Q: What does ML-r2SCAN with HSE06 band edges give for a Nb_Hf center in ordered Hf₀.₇₅Zr₀.₂₅O₂ (I4̄2m, tetragonal) (remark: further charges may be stable)?
A: The trap level Et − Ev (+/0) is 4.01 eV.

Task: estimate the ML-r2SCAN with HSE06 band edges result for Sn on O's site in Ca2SnO4 (P-62m) (remark: further charges may be stable).
Answer: trap level Et − Ev (+/0) 3.17 eV

Q: What does ML-r2SCAN with HSE06 band edges give for a V_P center in Be₃Sn₂GeAs₂P₄ (C2/c, monoclinic) (remark: further charges may be stable)?
A: The trap level Et − Ev (+/0) is 0.48 eV.

Task: estimate the ML-r2SCAN+rVV10 with HSE06 band edges result for a Sm_Y center in yttrium sesquiselenide (Fddd, orthorhombic) (remark: further charges may be stable; 4f levels left out).
Answer: trap level Et − Ev (+/0) 0.01 eV